Machine-learning estimates for real and hypothetical materials (not calculations).

Task: estimate the ML-r2SCAN+rVV10 result for a two-layer ScOBr slab (remark: this method failed a lab check).
Answer: work of adhesion 0.213 J m⁻²